ML-r2SCAN+rVV10 with HSE06 band edges predicts that a cubic Cu<sub>3</sub>Au(100)/monoclinic Cu<sub>2</sub>SiS<sub>3</sub>(010) Schottky contact (remark: this method failed a lab check) has a Schottky barrier to the conduction band of 1.49 eV.
ML-r2SCAN+rVV10 with HSE06 band edges predicts that a trigonal SiTe<sub>2</sub>(01-11)/rock-salt MgO(100) Schottky contact (remark: this method failed a lab check) has a Schottky barrier to the conduction band of 5.04 eV.
ML-r2SCAN+rVV10 with HSE06 band edges gives Pnma Co2Si(100) on Fm-3m SrS(100) (remark: this method failed a lab check) a Schottky barrier to the conduction band of 0.97 eV.
ML-r2SCAN+rVV10 with HSE06 band edges predicts that a body-centered tetragonal In(001)/orthorhombic Sb<sub>2</sub>S<sub>3</sub>(101) Schottky contact (remark: this method failed a lab check) has a Schottky barrier to the conduction band of 0.32 eV.